| formula | symmetry | functional | largest shear thickness coupling k2 [%] |
|---|---|---|---|
| Nb3SeF7 | P3m1 | ML-r2SCAN+rVV10 and r2SCAN | 3.4 |
| KMnSeS3F | P-6c2 | ML-r2SCAN+U and HSE06 | 2.0 |
| AlRbSiTe4 | Fdd2 | ML-r2SCAN+rVV10 and r2SCAN | 2.5 |
| K2Sr2(CO3)3 | I213 | ML-r2SCAN | 0.5 |
| InLa3SiTe7 | P6_3 | ML-r2SCAN | 5.8 |
| TiAg4Te4 | I-42m | ML-r2SCAN+rVV10 and r2SCAN | 4.2 |
| K3TiAu3I12O38 | C2 | ML-r2SCAN | 6.3 |
| GaInNa2Te2Se2 | C2 | ML-r2SCAN+rVV10 and r2SCAN | 10.8 |
| AlLi2BO4 | I-4 | ML-r2SCAN | 5.5 |
| CrHf2Er6S14 | P-4 | ML-r2SCAN+rVV10 and r2SCAN | 3.7 |
| LiK3P2O7 | C222_1 | ML-r2SCAN | 0.5 |
| VZn3Se4 | P-43m | ML-r2SCAN+U+rVV10 and HSE06 | 0.2 |
| TiFe3Bi3SrS12 | R3 | ML-r2SCAN+U and HSE06 | 8.0 |
| LaZrF7 | P21 | ML-r2SCAN | 0.9 |
| Al3GaP4 | P-43m | ML-r2SCAN | 0.0 |
| Ga5LiS8 | P-42m | ML-r2SCAN | 0.9 |
| LuTi2VGa2O8 | Pm | ML-r2SCAN+U and HSE06 | 1.5 |
| RuBe2O4 | P4_122 | ML-r2SCAN and PBEsol+U | 0.0 |
| V4Bi3PrO16 | C222 | ML-r2SCAN | 0.2 |
| SrB2O3F2 | P31m | ML-r2SCAN | 5.1 |
| AlInNa2S4 | I-4 | ML-r2SCAN | 19.9 |
| W3Ca2O8 | R3m | ML-r2SCAN+U and HSE06 | 4.0 |
| MgGd2AcCa2B3O12 | P1 | ML-r2SCAN | 2.1 |
| InMgON | Pm | ML-r2SCAN | 11.2 |